Read every value below as a machine-learned estimate of what the stated method would give, not as a calculation or measurement. Some random noise has been added.

Within the estimated r²SCAN approximation, the segregation energy per atom (most stable interface position minus a position inside the semiconductor) for an extra tungsten atom between lattice sites at the interface of Si(100) with an overlayer of amorphous Nb<sub>2</sub>O<sub>5</sub> (remark: an idealized interface; a learned potential made the glass) takes the value -0.1 eV.
The interface segregation energy that estimated r²SCAN assigns to interstitial ruthenium at the interface of CoSi on Si(111) (remark: an idealized interface) is -2.62 eV.
Turning to Fe on Ga's site next to interstitial Ta in zinc-blende GaAs (F-43m), the estimated HSE06 pairing energy (neutral defects, energy released on pairing) amounts to 2.3 eV.
The estimated r²SCAN number for the segregation energy (best interface site versus semiconductor bulk, negative values favour pile-up) of germanium at a site normally held by Si at the LaZn/Si(100) interface (remark: an idealized interface) is 0.0 eV.
Entry for the defect in α-germanium made by adding an interstitial cobalt atom to the vacancy-centred CV cluster: estimated HSE06 capture energy (drop in energy on adding one neutral interstitial to the neutral cluster) = 4.02 eV.
Based on estimated r²SCAN, the segregation energy per atom (most stable interface position minus a position inside the semiconductor) for a substitutional tin atom at the PtGa<sub>2</sub>/SiGe(110) interface (remark: an idealized interface) is estimated at about -0.34 eV.
The segregation energy (minimum dopant energy over interface sites minus its energy within the semiconductor) for an extra sulfur atom between lattice sites at the interface of BaGe on Si(100) (remark: an idealized interface), according to estimated r²SCAN, is -4.24 eV.
Turning to Bi(0001) in contact with MoO<sub>2</sub>(-101) across an interface containing fluorine at a dose of 1.3e15 cm^-2 (remark: this method has passed no lab check, and failed one on pairs that react), the estimated r²SCAN+rVV10 relaxed work of adhesion amounts to about 0.74 J/m^2.
When a complex of interstitial Mo and interstitial Ru (Mo_i–Ru_i) in wurtzite BeO is treated with estimated HSE06, the binding energy (positive if they attract) (between neutral defects) is -0.41 eV.
Applied to the gold-silver pair (Au_{Ge}–Ag_{i}) in zincblende Si0.5Ge0.5 (modeled as an ordered alloy), estimated HSE06 gives the binding energy (positive if they attract) (between neutral defects) as 1.0 eV.
According to estimated r²SCAN+rVV10, the separation energy per unit area (after relaxation, impurity kept on the side that minimizes the energy) for the Ta(110)/YAlO<sub>3</sub>(100) interface after the addition of a sheet density of 3.9e14 boron atoms per cm² (remark: this method failed a lab check: a work of adhesion's change between two substrates) equals 1.97 J/m^2.
With exchange and correlation described by estimated r²SCAN+rVV10, the relaxed film-substrate work of separation for a layer of Au(111) on a substrate of CoSi(110) with sulfur at an areal density of 6.2 nm^-2 sandwiched between them (remark: this method has passed no lab check, and failed one on pairs that react) is 0.7 J/m^2.
